ML-r2SCAN meta-GGA predicts that CdSiN2 (space group I-42d) has a low-frequency dielectric constant of 10.9.
ML-r2SCAN meta-GGA gives Ca3GeSi2O9 (space group P-1) a low-frequency dielectric constant of 8.6.
ML-r2SCAN meta-GGA predicts that ScAsO3 (space group C2/c) has a low-frequency dielectric constant of 12.3.
ML-r2SCAN meta-GGA predicts that RbLiN2O6 (space group P-42_1m) has a low-frequency dielectric constant of 4.68.
ML-HSE06 hybrid DFT predicts that FeAsS4 (space group P2_1/c) has a low-frequency dielectric constant of 8.0.
ML-r2SCAN and r2SCAN+rVV10 predicts that Ra3Sb2P (space group P-62m) has a low-frequency dielectric constant of 12.8.
ML-r2SCAN+U and HSE06 predicts that CoZnP2O7 (space group Pmmm) has a low-frequency dielectric constant of 8.1.
ML-r2SCAN meta-GGA predicts that Nb2Ba2O7 (space group P-1) has a low-frequency dielectric constant of 10.3.
ML-r2SCAN and r2SCAN+rVV10 gives In2Ba4Te2Se5 (space group F-43m) a low-frequency dielectric constant of 11.8.
ML-r2SCAN meta-GGA predicts that Lu2Ba2O5 (space group Ima2) has a low-frequency dielectric constant of 16.0.
ML-HSEsol gives antifluorite Ca2Si a low-frequency dielectric constant of 16.3.
ML-r2SCAN and r2SCAN+rVV10 gives Cs2SrPbCl6 (space group Fm-3m) a low-frequency dielectric constant of 9.8.
ML-HSE06 hybrid DFT gives Ga2Si2O7 (space group P2_1/c) a low-frequency dielectric constant of 8.0.
ML-r2SCAN and r2SCAN+rVV10 gives TaAgK2Se4 (space group Fddd) a low-frequency dielectric constant of 7.6.
ML-r2SCAN meta-GGA predicts that In2Al4Sc2YN9 (space group Pmn2_1) has a low-frequency dielectric constant of 11.7.
ML-HSEsol gives CeMgAsP (space group I2_12_12_1) a low-frequency dielectric constant of 24.9.
ML-r2SCAN meta-GGA gives ReMoCs3O8 (space group R3m) a low-frequency dielectric constant of 6.6.
ML-r2SCAN meta-GGA predicts that BeZnS2 (space group Pna2_1) has a low-frequency dielectric constant of 8.0.
ML-r2SCANh predicts that TaZn2Y2N5 (space group Cmc2_1) has a low-frequency dielectric constant of 18.7.
ML-r2SCAN+rVV10 and PBEsol+U predicts that CrPS4 (space group C2/m) has a low-frequency dielectric constant of 9.9.
ML-r2SCAN and r2SCAN+rVV10 predicts that K2Te3 (space group Cmc2_1) has a low-frequency dielectric constant of 13.7.
ML-r2SCAN and PBEsol+U gives RbPO2NH (space group R-3) a low-frequency dielectric constant of 5.96.
ML-r2SCAN and r2SCAN+rVV10 predicts that AsPS3 (space group Ima2) has a low-frequency dielectric constant of 6.23.
ML-r2SCAN meta-GGA gives BiPSe4 (space group I4_1/amd) a low-frequency dielectric constant of 34.1.